These calculated values have been blurred a little, so none is exact

approximate HSE06 predicts that a complex of Ca in place of one Hf atom and Mg substituting for Hf in monoclinic HfO2 (P21/c) (remark: the host may rearrange around Ca_Hf–Mg_Hf(-2)) has a reaction energy gain for Ca_Hf(-2) + Mg_Hf(0) → Ca_Hf–Mg_Hf(-2) of 0.94 eV.